Machine-learning estimates, not calculations

Compound & Theory & Work of separation [J/m2] \\
\hline
I4/m Ba$_2$CaWO$_6$(001) with a F$\bar{4}$3m CdSe(100) overlayer & ML-predicted r2SCAN+rVV10 & 1.09 \\
Fm$\bar{3}$m Al(111) with an I4/mcm Mo$_5$Ge$_3$(100) overlayer & ML-predicted r2SCAN+rVV10 & 2.29 \\